- NbCoO4 [P1]: ML-r2SCAN+U bulk elastic modulus 190 GPa
- Cu3NbTe4 [P-43m], N(Te), in the growth limit that most favours this defect: ML-r2SCAN+rVV10 with HSE06 band edges (remark: further charges may be stable) energy of defect formation with the Fermi level at the gap centre 2.2 eV